Surrogate-model predictions

* α-Al2O3, extra C atom between lattice sites directly beside Y occupying one Al site: estimated HSE06 neutral complex dissociation energy 0.48 eV